# Machine-learning estimates for possibly hypothetical materials (not first-principles results)

* 4H-SiC channel with a Be0.5Ta0.5O1.5N0.17 dielectric: ML-r2SCAN with hybrid band edges (remark: a learned potential made the glass; this method failed a lab check) electron injection barrier 0.27 eV
* amorphous B0.7Y0.3O1.5 on GaN: ML-r2SCAN with hybrid band edges (remark: a learned potential made the glass; this method failed a lab check) electron injection barrier 3.38 eV